an ML model of a learned potential gives melt-quenched amorphous silicon yttrium aluminum oxynitride (Y/(Si+Y+Al) = 0.14, Al/(Si+Y+Al) = 0.09, N/(N+O) = 0.08) a volumetric mass density of 2.73 g/cc. an ML model of a learned potential gives melt-quenched amorphous Si₀.₁₇Sb₀.₁₃S₀.₇ a volumetric mass density of 2.45 g/cc. an ML model of a learned potential predicts that melt-quenched amorphous Sc₀.₅₃Si₀.₃Y₀.₁₇O₁.₆₅ has a volumetric mass density of 3.68 g/cc. an ML model of a learned potential gives melt-quenched amorphous La₀.₅₆Al₀.₂₆Ta₀.₁Si₀.₀₈O₁.₆₄ a volumetric mass density of 5.53 g/cc. an ML model of a learned potential predicts that amorphous Ta59Al27Ge14 oxide has a volumetric mass density of 5.50 g/cc. an ML model of a learned potential predicts that melt-quenched amorphous Al₀.₄₃Si₀.₃₁Ta₀.₂₆O₁.₉₂ has a volumetric mass density of 3.91 g/cc. an ML model of a learned potential gives amorphous Ta61Si39 oxide a volumetric mass density of 4.96 g/cc. an ML model of a learned potential gives amorphous As46Ga15Te39 a volumetric mass density of 5.13 g/cc. an ML model of a learned potential gives amorphous Ge67Al29Sc4 oxide a volumetric mass density of 3.27 g/cc. an ML model of a learned potential predicts that melt-quenched amorphous silicon scandium magnesium oxynitride (Sc/(Si+Sc+Mg) = 0.04, Mg/(Si+Sc+Mg) = 0.03, N/(N+O) = 0.39) has a volumetric mass density of 2.66 g/cc. an ML model of a learned potential gives melt-quenched amorphous Al₀.₄₃Si₀.₃₄Ti₀.₂₃O₁.₇₈ a volumetric mass density of 2.80 g/cc. an ML model of a learned potential predicts that melt-quenched amorphous Si₀.₁₁As₀.₁₉S₀.₇ has a volumetric mass density of 2.29 g/cc. an ML model of a learned potential predicts that melt-quenched amorphous Si₀.₁₅Te₀.₂₉Se₀.₄₉S₀.₀₇ has a volumetric mass density of 4.10 g/cc. an ML model of a learned potential gives amorphous Si55La39Ta6 oxynitride with 26% N a volumetric mass density of 4.71 g/cc. an ML model of a learned potential gives amorphous Se63Al32Y5 oxynitride with 23% N a volumetric mass density of 3.76 g/cc. an ML model of a learned potential predicts that amorphous Si79Y16Rh5 oxide has a volumetric mass density of 2.68 g/cc.